Approximate values from a learned model for real and hypothetical materials (not first-principles results).

ML-r2SCAN gives Sc₂MgSiN₄ (Cmcm) a bulk modulus of 188 GPa.
ML-r2SCAN gives Cu₄SrGe (Pnma) a bulk modulus of 85 GPa.
ML-r2SCAN gives La₆C₂NI₃ (C2/m) a bulk modulus of 59 GPa.
ML-r2SCAN gives Ga₄Ni₄Y₃N₃ (I4/mmm) a bulk modulus of 147 GPa.
ML-r2SCAN gives Pt4InSn3 (P63/mmc) a bulk modulus of 141 GPa.
ML-r2SCAN+rVV10 gives Al7CrInTeO18 (Cm) a bulk modulus of 204 GPa.
ML-r2SCAN gives Pd₂NiTe₆ (P3̄1m) a bulk modulus of 55 GPa.
ML-r2SCAN predicts that V₁₂Si₃P (Pmmm) has a bulk modulus of 211 GPa.
ML-r2SCAN predicts that Sr6GaN2 (C2/m) has a bulk modulus of 26.9 GPa.
ML-r2SCAN predicts that GaMnCo (R3̄m) has a bulk modulus of 133 GPa.
ML-r2SCAN gives Zn₁₀Al₄NaC₂O₁₂ (Immm) a bulk modulus of 155 GPa.
ML-r2SCAN+U predicts that Y4CoNi2F19 (C2/m) has a bulk modulus of 93 GPa.
ML-r2SCAN predicts that Mo₄Nb₁₂TiTa₄Zr₃ (Pnma) has a bulk modulus of 172 GPa.
ML-PBEsol predicts that L21 Ni₂MgSb has a bulk modulus of 130 GPa.
ML-r2SCAN predicts that NaZnPS4 (I-4) has a bulk modulus of 26.6 GPa.
ML-r2SCAN gives Ga₄Cu₃Ba (P4/mmm) a bulk modulus of 68 GPa.